Machine-learning estimates, not calculations

| crystal | theory | remark | W_sep [J m⁻²] |
|---|---|---|---|
| cubic La(111) on top of TaN(112̄0) [P6̄m2] | ML-predicted r2SCAN+rVV10 | - | 3.1 |
| Pbcm TlF(100) on Pmc21 AlGaN2(100) [wurtzite (11-20)] | ML-predicted r2SCAN+rVV10 | - | 0.6 |
| trigonal Sb₂Te(0001) on top of hexagonal Si₃N₄(101̄0) | ML-predicted r2SCAN+rVV10 | this method failed a lab check: work of separation | 1.1 |
| orthorhombic Y₄C₅(110) on top of monoclinic ZnSiO₃(110) | ML-predicted r2SCAN+rVV10 | this method failed a lab check: work of separation | 1.9 |
| L12 VIr₃(110) on top of cubic TiC(100) | ML-predicted r2SCAN+rVV10 | - | 3.6 |
| C15 YPt₂(100) on top of monoclinic CuAl(001) | ML-predicted r2SCAN+rVV10 | - | 3.2 |
| cubic TiW(110) [bcc (110)] on top of cubic ScNiBi(110) | ML-predicted r2SCAN+rVV10 | this method failed a lab check: work of separation | 3.5 |
| monoclinic Pt₃Si(110) on top of perovskite YCrO₃(110) | ML-predicted r2SCAN+rVV10 | this method failed a lab check: work of separation | 2.2 |
| Fm-3m Ag(100) on P42/mnm NiF2(101) | ML-predicted r2SCAN+rVV10 | this method failed a lab check: work of separation | 0.7 |
| cubic HfRu(110) on top of fcc Au(100) | ML-predicted r2SCAN+rVV10 | - | 3.7 |
| hexagonal Ti₂GaC(0001) on top of trigonal Ge₂As₂Te₅(0001) | ML-predicted r2SCAN+rVV10 | this method failed a lab check: work of separation | 2.6 |
| MAX-phase Ti₂AlN(0001) on top of orthorhombic HfTe₅(010) | ML-predicted r2SCAN+rVV10 | - | 2.2 |
| cubic Sc₄C₃(110) on top of orthorhombic antiperovskite Sr₃SiO(100) | ML-predicted r2SCAN+rVV10 | - | 1.9 |
| NbC(001) covered by Ta(110) | ML-predicted r2SCAN+rVV10 | this method has passed no lab check, and failed one on pairs that react | 3.9 |
| hexagonal NiAs(101̄0) on top of rhombohedral KPrO₂(101̄4) | ML-predicted r2SCAN+rVV10 | this method failed a lab check: work of separation | 0.7 |
| trigonal MgCl₂(0001) on top of ε-ZnO₂H₂(010) | ML-predicted r2SCAN+rVV10 | - | 0.2 |
| δ-NbN(100) on top of orthorhombic Pd₃S(110) | ML-predicted r2SCAN+rVV10 | - | 1.9 |
| TaN(112̄0) [P6̄m2] on top of tetragonal Sn(100) | ML-predicted r2SCAN+rVV10 | - | 2.5 |
| hexagonal NbB₂(101̄1) on top of hexagonal FeSn(101̄0) | ML-predicted r2SCAN+rVV10 | - | 2.3 |
| cubic GaP(110) on top of tetragonal ZnSnP₂(100) | ML-predicted r2SCAN+rVV10 | - | 0.8 |
| cubic ScAl₃(110) on top of Td-TaIrTe₄(001) | ML-predicted r2SCAN+rVV10 | - | 0.9 |
| CuZn(110) on MoN(10−11) (δ-MoN structure) | ML-predicted r2SCAN+rVV10 | this method has passed no lab check, and failed one on pairs that react | 2.9 |
| cubic ZrRu(110) on top of rhombohedral PdCoO₂(0001) | ML-predicted r2SCAN+rVV10 | - | 5.3 |
| orthorhombic LaGaO₃(001) on top of cubic Na₂S(110) | ML-predicted r2SCAN+rVV10 | - | 1 |